Machine-learning estimates for materials that may not exist:

a-B₀.₉Ca₀.₁O₁.₄₅/4H-SiC interface by ML-r2SCAN with hybrid band edges (remark: a learned potential made the glass; this method failed a lab check) -> electron barrier 3.10 eV
a-Al₀.₇Lu₀.₃O₁.₅/GaN interface by ML-r2SCAN with hybrid band edges (remark: a learned potential made the glass; this method failed a lab check) -> electron barrier 2.17 eV
a-Y₀.₉Zr₀.₁O₁.₁₃N₀.₂₈/4H-SiC interface by ML-r2SCAN with hybrid band edges (remark: a learned potential made the glass; this method failed a lab check) -> electron barrier -0.16 eV
amorphous Hf0.7La0.3O1.59N0.18 on 4H-SiC by ML-r2SCAN with hybrid band edges (remark: a learned potential made the glass; this method failed a lab check) -> electron barrier 0.51 eV
a-Si₀.₆Zr₀.₄O₂/single-layer WS₂ interface by ML-r2SCAN with hybrid band edges (remark: a learned potential made the glass; this method failed a lab check) -> electron barrier 1.97 eV
amorphous B0.7In0.3O1.5 on Si by ML-r2SCAN with hybrid band edges (remark: a learned potential made the glass; this method failed a lab check) -> electron barrier 0.69 eV
a-Al₂Ba₂O₅/single-layer WS₂ interface by ML-r2SCAN with hybrid band edges (remark: a learned potential made the glass; this method failed a lab check) -> electron barrier 3.17 eV
a-Sc₀.₉B₀.₁O₁.₅/Ge interface by ML-r2SCAN with hybrid band edges (remark: a learned potential made the glass; this method failed a lab check) -> electron barrier 2.77 eV
a-AlTaSe₄/Si interface by ML-r2SCAN with hybrid band edges (remark: a learned potential made the glass; this method failed a lab check) -> electron barrier 0.90 eV
a-As₀.₈Sc₀.₂O₂.₃/Si interface by ML-r2SCAN with hybrid band edges (remark: a learned potential made the glass; this method failed a lab check) -> electron barrier 1.09 eV
a-Ga₀.₉Sr₀.₁O₁.₄₅/InGaAs₂ interface by ML-r2SCAN with hybrid band edges (remark: a learned potential made the glass; this method failed a lab check) -> electron barrier 0.92 eV
a-Ta₂S₅/GaN interface by ML-r2SCAN with hybrid band edges (remark: a learned potential made the glass; this method failed a lab check) -> electron barrier 0.86 eV
a-Y₀.₇La₀.₃O₀.₉₁N₀.₃₉/GaN interface by ML-r2SCAN with hybrid band edges (remark: a learned potential made the glass; this method failed a lab check) -> electron barrier 0.73 eV
amorphous Al0.7Si0.3O0.66P0.66 on 4H-SiC by ML-r2SCAN with hybrid band edges (remark: a learned potential made the glass; this method failed a lab check) -> electron barrier 0.80 eV
a-Ga₀.₆Zr₀.₄O₁.₂₄N₀.₃₁/GaN interface by ML-r2SCAN with hybrid band edges (remark: a learned potential made the glass; this method failed a lab check) -> electron barrier 0.91 eV
a-Si₀.₈Ca₀.₂O₁.₈/Ga₂AsSb interface by ML-r2SCAN with hybrid band edges (remark: a learned potential made the glass; this method failed a lab check) -> electron barrier 3.66 eV
a-Nb₀.₉Hf₀.₁O₂.₄₅/InAs interface by ML-r2SCAN with hybrid band edges (remark: a learned potential made the glass; this method failed a lab check) -> electron barrier 2.07 eV
a-Sc₀.₈Zn₀.₂O₁.₄/SiGe₃ interface by ML-r2SCAN with hybrid band edges (remark: a learned potential made the glass; this method failed a lab check) -> electron barrier 2.16 eV
a-Sc₂Si₂Al₇/4H-SiC interface by ML-r2SCAN with hybrid band edges (remark: a learned potential made the glass; this method failed a lab check) -> electron barrier 0.14 eV
a-Hf₀.₆Zr₀.₄O₂/GaSb interface by ML-r2SCAN with hybrid band edges (remark: a learned potential made the glass; this method failed a lab check) -> electron barrier 2.05 eV
amorphous Si0.6P0.4O2.2 on monolayer MoSe2 by ML-r2SCAN with hybrid band edges (remark: a learned potential made the glass; this method failed a lab check) -> electron barrier 2.41 eV
a-La₀.₉Al₀.₁O₁.₅/Ge interface by ML-r2SCAN with hybrid band edges (remark: a learned potential made the glass; this method failed a lab check) -> electron barrier 2.85 eV
a-Bi₀.₅Si₀.₅O₁.₂₇N₀.₃₂/single-layer MoS₂ interface by ML-r2SCAN with hybrid band edges (remark: a learned potential made the glass; this method failed a lab check) -> electron barrier 1.22 eV
a-Tb₀.₇B₀.₃O₁.₅/GaN interface by ML-r2SCAN with hybrid band edges (remark: a learned potential made the glass; this method failed a lab check; 4f levels left out) -> electron barrier 2.10 eV
a-Ba₀.₇La₀.₃O₁.₁₅/GaN interface by ML-r2SCAN with hybrid band edges (remark: a learned potential made the glass; this method failed a lab check) -> electron barrier 0.98 eV
a-LaZnO₄/4H-SiC interface by ML-r2SCAN with hybrid band edges (remark: a learned potential made the glass; this method failed a lab check) -> electron barrier -0.27 eV
a-ZrO₁.₂₂N₀.₅₂/4H-SiC interface by ML-r2SCAN with hybrid band edges (remark: a learned potential made the glass; this method failed a lab check) -> electron barrier -0.37 eV
amorphous HfTiO4 on Ga2AsP by ML-r2SCAN with hybrid band edges (remark: a learned potential made the glass; this method failed a lab check) -> electron barrier 0.68 eV
a-Pr₀.₈B₀.₂O₁.₅/GaN interface by ML-r2SCAN with hybrid band edges (remark: a learned potential made the glass; this method failed a lab check; 4f levels left out) -> electron barrier 1.82 eV
a-Sm₀.₇In₀.₃O₁.₅/GaN interface by ML-r2SCAN with hybrid band edges (remark: a learned potential made the glass; this method failed a lab check; 4f levels left out) -> electron barrier 0.06 eV
a-Tm₀.₇Al₀.₃O₀.₉₁N₀.₃₉/In₂AsP interface by ML-r2SCAN with hybrid band edges (remark: a learned potential made the glass; this method failed a lab check; 4f levels left out) -> electron barrier 2.46 eV
a-B₀.₅Tb₀.₅O₀.₉₁N₀.₃₉/GaN interface by ML-r2SCAN with hybrid band edges (remark: a learned potential made the glass; this method failed a lab check; 4f levels left out) -> electron barrier 2.13 eV